Machine-learning estimates, not calculations

Q: What does ML-estimated r²SCAN+rVV10 give for the Zr9S2(001) [I41/amd]/MgCu2(100) [Fd-3m] interface?
A: The work of separation is 3.18 J/m².